Machine-learning estimates for real and hypothetical materials:

## BeCu3Hf4O12 (Im-3, no. 204)
ML-r2SCAN+U results
formation energy per atom including spin-orbit coupling: -2.8 eV per atom

## AcLiSe2 (R-3m, no. 166)
ML-r2SCAN+rVV10 results
volume: 27 Å^3/atom

## GeSTe (P2_1/c, no. 14)
ML-r2SCAN+rVV10 and r2SCAN results
hole Fröhlich parameter αh: 0.6

## amorphous Si-Ti-B-O (cation ratio Si:Ti:B = 45:40:15)
ML-r2SCAN+rVV10 results
remark: a learned potential made the glass
average bond distance: 1.71 angstrom